NaAgC₁₂S₄Cl₈ (C2/m, No. 12) / ML-r2SCAN+rVV10 (remark: without LO-TO splitting) / highest Γ-point phonon frequency: 1497 1/cm
Cs₃Na₂CuAs₂ (P6₃/mmc, No. 194) / ML-r2SCAN+rVV10 (remark: without LO-TO splitting) / highest Γ-point phonon frequency: 270 1/cm